Machine-learning estimates, not calculations

Q: What does ML-predicted r²SCAN+rVV10 give for KLaTe2(0001) [R-3m] with a LaOS(111) [Cmce] overlayer?
A: The ideal work of separation is 0.62 J m-2.

Q: What does ML-predicted r²SCAN+rVV10 give for P63/mmc Be(0001) on P63/mcm Zr5Si3(0001)?
A: The ideal work of separation is 3.01 J m-2.

Q: What does ML-predicted r²SCAN+rVV10 give for P63/mcm Hf5Al3N(0001) on R-3m NaYS2(0001) (remark: this method failed a lab check: work of separation)?
A: The ideal work of separation is 1.44 J m-2.

Task: estimate the ML-predicted r²SCAN+rVV10 result for CaGa2As2(10-14) [R-3m] with a Hf(10-10) [P63/mmc] overlayer (remark: this method failed a lab check: work of separation).
Answer: ideal work of separation 2.44 J m-2

Q: What does ML-predicted r²SCAN+rVV10 give for Ni(111) in contact with FeB-type HfSi(111) (remark: this method has passed no lab check, and failed one on pairs that react)?
A: The ideal work of separation is 3.91 J m-2.

Q: What does ML-predicted r²SCAN+rVV10 give for CaMg2Bi2(10-11) [P-3m1] with a V3S(110) [I-42m] overlayer (remark: this method failed a lab check: work of separation)?
A: The ideal work of separation is 1.25 J m-2.

Task: estimate the ML-predicted r²SCAN+rVV10 result for Sr(001) in contact with ζ-Fe2N-type V2C(110) (remark: this method has passed no lab check, and failed one on pairs that react).
Answer: ideal work of separation 2.01 J m-2

Q: What does ML-predicted r²SCAN+rVV10 give for P-6m2 NbN(10-12) on Fm-3m ScSe(100)?
A: The ideal work of separation is 2.7 J m-2.

Task: estimate the ML-predicted r²SCAN+rVV10 result for Pr(0001) [P63/mmc] with a MgAu(100) [Pm-3m] overlayer.
Answer: ideal work of separation 2.53 J m-2

Q: What does ML-predicted r²SCAN+rVV10 give for ScAl3(111) [Pm-3m] with a NbTe2(20-1) [C2/m] overlayer?
A: The ideal work of separation is 0.95 J m-2.

Q: What does ML-predicted r²SCAN+rVV10 give for SrRuO3(010) [Pnma] with a NbPd3(001) [I4/mmm] overlayer?
A: The ideal work of separation is 4.3 J m-2.

Q: What does ML-predicted r²SCAN+rVV10 give for InGaN2(100) [Pmc21] [wurtzite (11-20)] with a ThSiO4(110) [I41/amd] overlayer?
A: The ideal work of separation is 1 J m-2.

Task: estimate the ML-predicted r²SCAN+rVV10 result for SrSnO3(010) [Pnma] with a MgO(100) [Fm-3m] overlayer.
Answer: ideal work of separation 2.17 J m-2

Q: What does ML-predicted r²SCAN+rVV10 give for P-6m2 MoP(0001) on P6422 TaSi2(0001)?
A: The ideal work of separation is 5.19 J m-2.

Task: estimate the ML-predicted r²SCAN+rVV10 result for CdS(110) [F-43m] with a ZnF2(110) [P42/mnm] overlayer.
Answer: ideal work of separation 0.41 J m-2

Q: What does ML-predicted r²SCAN+rVV10 give for HfRu(110) [Pm-3m] with an YSi2(103) [I41/amd] overlayer?
A: The ideal work of separation is 3.13 J m-2.

Q: What does ML-predicted r²SCAN+rVV10 give for Nb(110) in contact with scheelite-type SrMoO4(001) (remark: this method failed a lab check: a work of adhesion's change between two substrates)?
A: The ideal work of separation is 1.88 J m-2.

Q: What does ML-predicted r²SCAN+rVV10 give for Pd(001) on Nb2O5(100) (B-type pentoxide structure) (remark: this method failed a lab check: a work of adhesion's change between two substrates)?
A: The ideal work of separation is 1.19 J m-2.

Task: estimate the ML-predicted r²SCAN+rVV10 result for CuScO2(11-20) [P63/mmc] with a SrTiN2(001) [P4/nmm] overlayer.
Answer: ideal work of separation 1.71 J m-2

Q: What does ML-predicted r²SCAN+rVV10 give for YF3(101) [Pnma] with a Ti4O5(101) [I4/m] overlayer (remark: this method failed a lab check: work of separation)?
A: The ideal work of separation is 1.43 J m-2.

Q: What does ML-predicted r²SCAN+rVV10 give for PrBr3(10-10) [P63/m] with a LaCuOSe(100) [P4/nmm] overlayer?
A: The ideal work of separation is 0.39 J m-2.

Q: What does ML-predicted r²SCAN+rVV10 give for Ru(0001) [P63/mmc] with a Ta2N(10-10) [P-31m] overlayer?
A: The ideal work of separation is 4.55 J m-2.

Q: What does ML-predicted r²SCAN+rVV10 give for Y(0001) on Si-ended Mo5Si3(110) (W5Si3 structure) (remark: this method has passed no lab check, and failed one on pairs that react)?
A: The ideal work of separation is 3.12 J m-2.

Task: estimate the ML-predicted r²SCAN+rVV10 result for LiGa(111) [Fd-3m] with a NbPd3(101) [I4/mmm] overlayer.
Answer: ideal work of separation 2.65 J m-2

Q: What does ML-predicted r²SCAN+rVV10 give for Pd2Si(11-21) [P-62m] with a LiGa(110) [Fd-3m] overlayer?
A: The ideal work of separation is 2.13 J m-2.

Task: estimate the ML-predicted r²SCAN+rVV10 result for Ir4Si5(001) [P21/m] with a CuAu(110) [P4/mmm] overlayer.
Answer: ideal work of separation 2.76 J m-2

Task: estimate the ML-predicted r²SCAN+rVV10 result for RuB2(110) [Pmmn] with a Pd7Se2(001) [P21/c] overlayer.
Answer: ideal work of separation 2.85 J m-2

Q: What does ML-predicted r²SCAN+rVV10 give for Pm-3n V3Sn(111) on Pmn21 WTe2(001)?
A: The ideal work of separation is 1.69 J m-2.

Q: What does ML-predicted r²SCAN+rVV10 give for Zr3GeO8(001) [I-42m] with a Sc4C3(100) [I-43d] overlayer?
A: The ideal work of separation is 2.52 J m-2.

Q: What does ML-predicted r²SCAN+rVV10 give for Ge(110) [Fd-3m] with a PtSi(101) [Pnma] overlayer (remark: this method failed a lab check: work of separation)?
A: The ideal work of separation is 2.05 J m-2.

Task: estimate the ML-predicted r²SCAN+rVV10 result for YH2(110) [Fm-3m] with a Pd2B(101) [Pnnm] overlayer.
Answer: ideal work of separation 2.75 J m-2

Q: What does ML-predicted r²SCAN+rVV10 give for Mo3Ga(110) [Pm-3n] with a Ti3InN(100) [Pm-3m] overlayer?
A: The ideal work of separation is 4 J m-2.